Learned estimates of DFT results for known or invented materials.

| Crystal | Symmetry | System | Functional | Remark | Result |
|---|---|---|---|---|---|
| ZnZrO3 | R3c | interstitial O | ML-HSE06 | further charges may be stable | (+1/0) CTL above the VBM 0.89 eV |
| ScPd₆Sb₄ | P6̄m2, No. 187 | - | ML-r2SCAN | - | estimated energy band gap 0.00 eV |
| Nb (columbium) | P6₃/mmc, No. 194 | single phosphorus impurity atom | ML-r2SCAN | - | enthalpy of solution from the pure element -1.47 eV |
| Sr₁₂Mg₅In₃Sn₃N₉ | Amm2, No. 38 | - | ML-r2SCAN | - | incompressibility 54 GPa |
| La₃TaB₄ | R32, No. 155 | - | ML-r2SCAN | - | ΔH_f -0.39 eV atom⁻¹ |
| NpIr₂Ge₂ | I4/mmm, No. 139 | - | ML-PBEsol | - | intrinsic resistivity at 300 K 44.8 micro-ohm cm |
| GdAl₇O₁₂ | P1̄, No. 2 | (011̄) surface, from the bulk band edges | ML-HSE06 | - | VBM depth below vacuum 8.20 eV |
| Cu(111) on TiO2(110) (brookite structure) | - | - | ML-r2SCAN+rVV10 | this method failed a lab check | separation work 0.85 J m-2 |
| Si covered by a-Hf₀.₉B₀.₁O₁.₄₂P₀.₃₅ | - | - | ML-r2SCAN with hybrid band edges | a learned potential made the glass; this method failed a lab check | conduction-band edge of Hf₀.₉B₀.₁O₁.₄₂P₀.₃₅ above that of Si 1.23 eV |
| Ag₂ThF₆ | P6̄2m, No. 189 | - | ML-HSE06 with spin-orbit coupling where it matters, averaged at 300 K, over all directions | - | HSE06 mean hole effective mass m_h* 11.3 m_e |
| KBaPrTeS2 | Cmcm | - | ML-r2SCAN+rVV10 | 4f levels left out | estimated energy band gap 1.58 eV |
| Rb₂LaBr₅ | I4mm, No. 107 | V_{Br}⁰ defect, under bromine-rich conditions | ML-r2SCAN+rVV10 | - | ΔE_f 3.55 eV |